Estimates for ideal, clean interfaces

I4/mcm Ni2B(211) on Pnma Ni2Ge(100) | surrogate r²SCAN+rVV10 | work of separation per unit area 3.6 J/m²
Au (111)–HfGeO₄ (112) interface | surrogate r²SCAN+rVV10 (remark: this method failed a lab check: a work of adhesion's change between two substrates) | interface separation energy 0.9 J/m²
cubic ZrMo₂ (100)/tetragonal BaSrTi₂O₆ (110) [perovskite (100)] interface | surrogate r²SCAN+rVV10 (remark: this method failed a lab check: work of separation) | work of separation per unit area 3.2 J/m²
hexagonal AlN (0001)A/cubic Cs₂GeF₆ (111) interface | surrogate r²SCAN+rVV10 | work of separation per unit area 1 J/m²